Crystal & Symmetry & System & Method & Remark & ΔH$_f$ (E$_F$ = E$_{VBM}$ + E$_g$/2) [eV] \\
\hline
CsGa$_3$ & I$\bar{4}$m2 & Se at the Cs position (SeCs), defect formation energy minimized over growth conditions & ML-r2SCAN with HSE06 band edges & further charges may be stable & 1.73 \\
GaAlAs$_2$ & R3m & O at the As position (OAs), defect formation energy minimized over growth conditions & ML-r2SCAN with HSE06 band edges & further charges may be stable & 2.84 \\
Mg$_2$AlTaN$_4$ & Pmn2$_1$ & Li at the Mg position (LiMg), defect formation energy minimized over growth conditions & ML-r2SCAN with HSE06 band edges & further charges may be stable & 1.02 \\
Be$_4$SiB$_2$N$_6$ & P$\bar{3}$ & Be vacancy (VBe), defect formation energy minimized over growth conditions & ML-r2SCAN with HSE06 band edges & further charges may be stable & 2.01 \\